These calculated values have been blurred a little, so none is exact.

With exchange and correlation described by approximate r²SCAN, the work of adhesion W$_{ad}$ for rigid separation for Co$_3$Mg in contact with HfO$_2$ (remark: a learned potential made the glass) is 2.1 J m-2.
For Al on Ga's site next to N on O's site in InGaZnO4 (P2/m, an ordered alloy) (remark: Al_Ga–N_O(+4) has rearranged away from the named sites; Al_Ga–N_O(+4) may not be converged), the metastable (+4/+3) transition level above the valence band expected from approximate r²SCAN is about 0.0 eV.
Checked the approximate r²SCAN+rVV10 with HSE06 band edges valence band offset E$_v$(SrS) − E$_v$(Zn$_2$SnO$_4$) for Fm-3m SrS(100) on Imma Zn2SnO4(001) [spinel (100)] and got about 1.13 eV.
The approximate HSE06 functional places the metastable (+4/+3) transition level below the conduction band for the N$_\text{O}$–Fe$_\text{Ga}$ pair in monoclinic gallium sesquioxide (remark: the host may rearrange around Fe_Ga–N_O(+4); Fe_Ga–N_O(+4) may not be converged) at about 2.85 eV.
For the H$_\text{i}$–V$_\text{C}$ pair in diamond (carbon), approximate r²SCAN gives the (+1/0) donor level above the valence band as 0.33 eV.
What does approximate r²SCAN+rVV10 with HSE06 band edges give for the valence band offset E$_v$(RuTe$_2$) − E$_v$(Y$_2$SiO$_5$) of a film of RuTe$_2$(100) [Pa$\bar{3}$] on Y$_2$SiO$_5$(10$\bar{1}$) [C2/c]? 2.62 eV.
Q: What is the approximate r²SCAN+rVV10 with HSE06 band edges φ$_{Bn}$ for Al$_3$Sc(111) bonded to rock salt-type LiF(001)? A: 4.91 eV.
According to approximate HSE06, the migration barrier along [0 1 0] for Sn migration by the interstitial mechanism in InGaZnO4 (P2/m, ordered crystalline, charge +4) (remark: In r2SCAN a form with the displaced host atom further from the guest, or the host further rearranged, lies up to 0.9 eV below the lowest compact form) equals 1.65 eV.
With the approximate r²SCAN functional, the E(d = 4.5 Å) − E(nearest pair) for q = +1 (lowest found) for As on N's site next to S on N's site in wurtzite GaN (P63mc) works out to -0.13 eV.
Applied to the P$_\text{Si}$–Ga$_\text{Si}$ pair in diamond cubic elemental silicon (Fd$\bar{3}$m), approximate HSE06 gives the E$_{bind}$ for neutral pair from neutral constituents (> 0 is attractive) as about 1.53 eV.
As for the V$_\text{C}$–Mg$_\text{C}$ pair in cubic carbon (C) (Fd$\bar{3}$m), the (−1/−2) double acceptor level above the valence band with approximate r²SCAN comes out at about 2.33 eV.
For reference, the approximate HSE06 E$_{bind}$ for neutral pair from neutral constituents (> 0 is attractive) for B on Ga's site next to a vacancy of N in wurtzite GaN (P63mc) is 0.90 eV.
With approximate r²SCAN, the energy barrier for three-dimensional migration for Fe migration by the interstitial mechanism in In2O3 (Ia-3, bixbyite, charge +3, unpaired electrons: 5) is 1.28 eV.
The short answer is that the approximate HSE06 E$_{bind}$ for neutral pair from neutral constituents (> 0 is attractive) for the Zr$_\text{Al}$–B$_\text{Al}$ pair in wurtzite aluminium nitride (P6$_3$mc) is about 0.43 eV.
